Rough figures, taken from calculations and perturbed at random.

Q: What is the approximate HSE charge-state transition level (-/2-) under the CBM for P on Si's site next to a vacancy of Ge in zinc-blende SiGe (F-43m, an ordered alloy) (remark: P_Si–v_Ge(-1) can rearrange into a lower defect; P_Si–v_Ge(-2) can rearrange into a lower defect)? A: 0.1 eV.
For substitutional magnesium on the titanium site next to the hydrogen interstitial in anatase titanium dioxide, the approximate HSE Eb (neutral pair from neutral constituents, positive if bound) is about 2.9 eV.
We report the approximate HSE charge-state transition level (2+/+) under the CBM for substitutional nitrogen on the oxygen site next to substitutional strontium on the lanthanum site in rhombohedral lanthanum aluminate (remark: the host may rearrange around N_O–Sr_La(+1)) as about 3.9 eV.
Approximate r²SCAN charge-state transition level (2+/+) referenced to the VBM for C on Ga's site next to Ge on Ga's site in wurtzite GaN (P63mc): 1.7 eV.
Entry for C migration by the interstitial mechanism in HfO2 (P21/c, monoclinic, charge +4): approximate r²SCAN migration barrier ΔEm in all three dimensions (upper limit) = about 3.43 eV.
The charge-state transition level (0/2-) under the CBM for substitutional nitrogen on the oxygen site next to substitutional phosphorus on the silicon site in hafnon (hafnium silicate), according to approximate HSE, is 0.87 eV.
For Cl on C's site next to vanadium (V, which isn't a vacancy) on Si's site in 4H-SiC (P63mc), approximate HSE gives the Eb (neutral pair from neutral constituents, positive if bound) as 2.01 eV.
Approximate HSE puts the E_seg (relative to bulk GaN) for Al- or Ga-site Cd at the AlN-on-GaN(0001) interface (2.85·10¹⁴ at./cm²) at about -0.1 eV.
